Estimates, from a fitted model

Columns: ML-estimated band gap [eV]; ML-estimated enthalpy of formation [eV/atom]
Li₀.₄₅Cu₀.₁₅Sn₂As₂ 0.63 -0.20
Dy2Zr2O7 4.77 -3.83
La4Se3S4 1.68 -2.24
WP₂H₁₆C₆Cl₂ 3.49 -0.16
CaMoF₆ 2.33 -3.20
Ba₂ErVO₆ 2.68 -3.30
K(NH₃)NH₂ 4.08 -0.28
Pr₁.₉₆La₀.₀₄Ru₂O₇ 0.26 -2.42
EuB₀.₃C₀.₇N₂ 2.26 -1.08
LaEu₃Fe₂S₂O₁₄ 2.51 -2.62
InGa₄AgSe₈ 1.83 -0.66
BaNi(SiO₃)₂ 4.25 -2.86
Lu(InO₂)₃ 3.29 -2.43
Cs0.96Rb0.04Ba2Nb3O10 3.27 -3.04
Mg0.9Ca0.1O 7.33 -3.11
K₀.₆Cs₀.₄CaB₅O₉ 4.88 -2.79
Al₂TeS₂ 3.26 -1.14
CsCoAgGeO4 2.50 -1.49
Sr1.9Ba0.1CuO3 1.47 -2.35
FeSbH₉C₃F₃ 3.15 -0.60
Cu₀.₃Ca₁.₇HfTiO₆ 2.52 -3.41
ordered TlIn₀.₅Al₀.₅Se₂ 1.59 -0.69
SbNiAuO₅ 2.23 -1.06
CaTeSe₃ 1.27 -0.87
K₂BaZrSe₄ 2.61 -1.74
Se0.82Te0.18 1.47 -0.01
LaBiTeSO 0.38 -1.76
Pb0.94Sn0.06Se0.8Te0.2 0.17 -0.46
V₁.₉Ti₀.₁O₅ (Pmmn) 2.12 -2.36
Mg₃Si₁.₇Bi₀.₃ 0.57 -0.22
K₅Rb₂B₇O₁₄ 5.69 -2.54
KLa₀.₀₆Y₀.₉₄Te₂ 2.40 -1.61